Estimates, from a fitted model

Columns: ML-estimated band gap [eV]; ML-estimated total thermal conductivity [W m⁻¹ K⁻¹]
Nd2Zn2S5 = 2.57, 1.11
AgNbN2 = 1.52, 7.4
CsNiCO3F = 4.22, 1.87
InAgHg2S4 = 1.10, 0.82
Al2SnHgSe6 = 1.95, 0.71
RbK2Br3O9 = 5.31, 0.99
In1.3Ga0.7HgSe4 = 1.65, 1.00
Na2EuSnSe4 = 2.04, 1.01
SrLi2SnSe4 = 2.25, 1.42
CoHgTe2 = 0.29, 1.47
Hg0.18Br0.82F = 2.54, 0.74
Cu2SnTeS2 (Imm2, no. 44) = 0.94, 1.72
RbNa5(PS4)2 = 3.59, 0.92
ZnGeCu2Te1.54S2.46 = 1.51, 2.19
In2CuGeO6 = 2.82, 4.37
SrLi2Se6O14 = 4.26, 1.16
Cs3SF7 = 4.92, 0.57
Gd3Y4AlSi4O20 = 6.57, 2.62
KHoCdSe3 = 2.50, 1.19
ClCoSeO = 2.70, 2.68
CeMn2GaTe5 = 0.68, 0.88
Cs3LiSn3S8 = 2.87, 0.65
Ir0.8645Al0.0455Se2 = 0.71, 3.78
In0.45Ga0.55As0.6P0.4 = 1.38, 6.8